ML-r2SCAN meta-GGA predicts that MgZn2BeS4 (I-42m) has an electronic contribution to the dielectric constant from r2SCAN of 4.9.

ML-HSE06 hybrid DFT predicts that Bi10W3O24 (Pnma) has a high-frequency dielectric constant of 5.4.

ML-HSE06 hybrid DFT gives Cd8Ag4BiSb3S16 (C2/m) a high-frequency dielectric constant of 8.

ML-HSE06 hybrid DFT predicts that NF(SF4) (P-1) has a high-frequency dielectric constant of 1.9.

ML-HSE06 hybrid DFT gives MgZn3W4O16 (P2) a high-frequency dielectric constant of 4.4.

ML-r2SCAN meta-GGA predicts that C13H22O (P-1) has an electronic contribution to the dielectric constant from r2SCAN of 2.5.

ML-HSE06, on the structure from r2SCAN+U gives cryolite-type Na3TiF6 a high-frequency dielectric constant of 2.0.

ML-HSE06 hybrid DFT gives Y4Ta12O35S (P1) a high-frequency dielectric constant of 4.7.